Estimated by a model fitted to DFT

1. P6/mmm TaB2(0001) on Fm-3m CoSi2(110): estimated r2SCAN+rVV10 ideal work of separation (W_sep) 4.94 J m-2
2. P21/m ZrTe3(001) on R-3m Y2C(0001): estimated r2SCAN+rVV10 ideal work of separation (W_sep) 2.1 J m-2
3. Pnma cobalt monoboride (001) on Fm3̄m sodium bromide (100): estimated r2SCAN+rVV10 (remark: this method failed a lab check: work of separation) ideal work of separation (W_sep) 0.54 J m-2
4. Pm3̄n Mo₃Ge(111) on P2₁3 PdGa(111): estimated r2SCAN+rVV10 ideal work of separation (W_sep) 4.16 J m-2
5. Fm3̄m gold(100) on P6₃/mmc niobium diselenide (0001): estimated r2SCAN+rVV10 ideal work of separation (W_sep) 1.25 J m-2
6. ruthenium(0001) coating on strontium molybdate (001) (scheelite type): estimated r2SCAN+rVV10 (remark: this method failed a lab check: a work of adhesion's change between two substrates) separation work 0.99 J m-2
7. Pm3̄m PrHg(110) on Immm LiC(101): estimated r2SCAN+rVV10 (remark: this method failed a lab check: work of separation) ideal work of separation (W_sep) 0.86 J m-2
8. Pm-3m HfRu(100) on Ia-3 Sc2O3(100): estimated r2SCAN+rVV10 (remark: this method failed a lab check: work of separation) ideal work of separation (W_sep) 1.88 J m-2
9. Fd3̄m LaPt₂(111) on R3̄m Ba₂PCl(0001): estimated r2SCAN+rVV10 (remark: this method failed a lab check: work of separation) ideal work of separation (W_sep) 0.68 J m-2
10. Imm2 Cu2GeTe3(010) on I-4 Zr3Te(101): estimated r2SCAN+rVV10 ideal work of separation (W_sep) 2.37 J m-2
11. R3̄ Mo₃Te₄(101̄1) on Fm3̄m sodium fluoride (100): estimated r2SCAN+rVV10 (remark: this method failed a lab check: work of separation) ideal work of separation (W_sep) 0.32 J m-2
12. I4/m Ti₄O₅(100) on Immm K₂PtS₂(011): estimated r2SCAN+rVV10 (remark: this method failed a lab check: work of separation) ideal work of separation (W_sep) 0.72 J m-2
13. I4/mmm bismuth oxyselenide (112) on Fm3̄m calcium fluoride (111): estimated r2SCAN+rVV10 ideal work of separation (W_sep) 0.37 J m-2
14. P2/c indium niobate (010) on Pbca hafnium oxide (001): estimated r2SCAN+rVV10 ideal work of separation (W_sep) 2.44 J m-2
15. Pm3̄m ScPt(111) on Cmc2₁ barium magnesium fluoride (010): estimated r2SCAN+rVV10 (remark: this method failed a lab check: work of separation) ideal work of separation (W_sep) 0.99 J m-2
16. Im3̄m molybdenum(111) on Fm3̄m thorium dioxide (111): estimated r2SCAN+rVV10 (remark: this method failed a lab check: work of separation) ideal work of separation (W_sep) 1.48 J m-2
17. Cmcm niobium monoboride (010) on Cmcm Fe₃Al₂Si₄(021): estimated r2SCAN+rVV10 ideal work of separation (W_sep) 4.23 J m-2
18. P42/mnm IrO2(110) on Cmcm ScGe(111): estimated r2SCAN+rVV10 ideal work of separation (W_sep) 3.66 J m-2
19. P4/nmm zirconium monosulfide (001) on Immm Li₂PdO₂(001): estimated r2SCAN+rVV10 (remark: this method failed a lab check: work of separation) ideal work of separation (W_sep) 1.16 J m-2
20. P6₃/mcm pentatitanium trisilicide (101̄0) on Fm3̄m calcium sulfide (100): estimated r2SCAN+rVV10 (remark: this method failed a lab check: work of separation) ideal work of separation (W_sep) 1.53 J m-2
21. Cmcm NbB(001) on Pnnm PtGe2(010): estimated r2SCAN+rVV10 ideal work of separation (W_sep) 3.02 J m-2
22. P6/mmm SrPd₅(0001) on R3̄m Pt₃Te₄(0001): estimated r2SCAN+rVV10 ideal work of separation (W_sep) 1.95 J m-2
23. I4/mcm pentamolybdenum trisilicide (110) on Pm3̄m lanthanum tristannide (110): estimated r2SCAN+rVV10 ideal work of separation (W_sep) 2.61 J m-2
24. Pmn21 Te2SO7(010) on R-3m RbLaSe2(10-14): estimated r2SCAN+rVV10 ideal work of separation (W_sep) 0.23 J m-2
25. P21/c HfO2(11-1) on F-43m YPtSb(100): estimated r2SCAN+rVV10 ideal work of separation (W_sep) 1.11 J m-2
26. Fm3̄m dysprosium dihydride (111) on Cmcm nickel monoboride (111): estimated r2SCAN+rVV10 ideal work of separation (W_sep) 2.47 J m-2
27. copper(001) coating on strontium stannate (001) (orthorhombic perovskite type): estimated r2SCAN+rVV10 (remark: this method failed a lab check: a work of adhesion's change between two substrates) separation work 1.6 J m-2
28. Fd-3m Si(110) on R-3m RbNdSe2(10-14): estimated r2SCAN+rVV10 ideal work of separation (W_sep) 0.72 J m-2
29. Cmc2₁ bismuth metasilicate (110) on Cmc2₁ Bi₂GeO₅(100): estimated r2SCAN+rVV10 ideal work of separation (W_sep) 0.8 J m-2
30. R-3m Bi(01-12) on Fd-3m LaRh2(110): estimated r2SCAN+rVV10 ideal work of separation (W_sep) 2.2 J m-2
31. Fm3̄m iridium(111) on F4̄3m indium phosphide (111)B: estimated r2SCAN+rVV10 (remark: this method failed a lab check: work of separation) ideal work of separation (W_sep) 3.4 J m-2
32. Pm3̄m MgAg(110) on Fm3̄m lanthanum monotelluride (100): estimated r2SCAN+rVV10 ideal work of separation (W_sep) 1.1 J m-2